ML-r2SCAN gives a (1 1 -1) slab of BiNdO4 [#15] (remark: 4f levels left out) an ionization energy of 6.07 eV.

ML-r2SCAN predicts that a (0 0 1) slab of Li4Nd3O9Sb [#141] (remark: 4f levels left out) has an ionization energy of 4.89 eV.

ML-r2SCAN gives a (0 1 1) slab of AsBaF5 [#57] an ionization energy of 7.19 eV.

ML-r2SCAN+rVV10 predicts that a (0 1 0) slab of S6SnTe2 [#12] has an ionization energy of 5.98 eV.

ML-r2SCAN predicts that a (0 1 2) slab of Cr2NdO6Sb [#7] (remark: 4f levels left out) has an ionization energy of 4.81 eV.

ML-r2SCAN predicts that a (1 0 2) slab of Ba2Ge3O8 [#14] has an ionization energy of 5.14 eV.

ML-r2SCAN+rVV10 gives a (1 0 -1) slab of Cu2HfI6 [#1] an ionization energy of 5.69 eV.

ML-r2SCAN+rVV10 gives a (1 1 0) slab of AlInK2Te4 [#121] an ionization energy of 3.51 eV.

ML-r2SCAN+rVV10 predicts that the (01-13) surface of AgScCd2O2S2 [P-3m1] has an ionization energy of 5.33 eV.

ML-r2SCAN+rVV10 gives a (2 1 0) slab of InLaMgO4 [#62] an ionization energy of 5.58 eV.

ML-r2SCAN gives the (100) surface of Ag2InAlO4 [C2/m] an ionization energy of 5.24 eV.

ML-r2SCAN+rVV10 predicts that a (0 1 0) slab of Cl4GeK2 [#18] has an ionization energy of 5.84 eV.

ML-r2SCAN predicts that a (1 1 0) slab of O4Sb2Zn [#135] has an ionization energy of 6.46 eV.

ML-r2SCAN gives a (1 1 0) slab of Ca4O5Zn [#82] an ionization energy of 4.12 eV.

ML-r2SCAN+rVV10 gives a (0001) slab of Bi3Mo2Se13Y3 [#149] an ionization energy of 6.05 eV.

ML-r2SCAN predicts that a (1 0 1) slab of O8Si3Sr2 [#4] has an ionization energy of 5.32 eV.

ML-r2SCAN+rVV10 gives a (0 1 1) slab of K2PdSe2 [#71] an ionization energy of 3.56 eV.

ML-r2SCAN predicts that a (1 0 1) slab of Al2Li2Mg2S7Zn [#34] has an ionization energy of 6.13 eV.

ML-r2SCAN gives a (2 1 1) slab of BCu2GaSe4 [#82] an ionization energy of 5.17 eV.

ML-r2SCAN predicts that a (10-16) slab of LiN2Re [#194] has an ionization energy of 3.75 eV.

ML-r2SCAN predicts that a (1 1 0) slab of pyrochlore La2O7Sn2 has an ionization energy of 4.92 eV.

ML-r2SCAN+rVV10 predicts that a (1 0 1) slab of AsInSe [#6] has an ionization energy of 5.37 eV.

ML-r2SCAN gives a (0 1 0) slab of AgF5Zr [#71] an ionization energy of 7.11 eV.

ML-r2SCAN+rVV10 gives a (01-18) slab of CsSe2Y [#166] an ionization energy of 4.43 eV.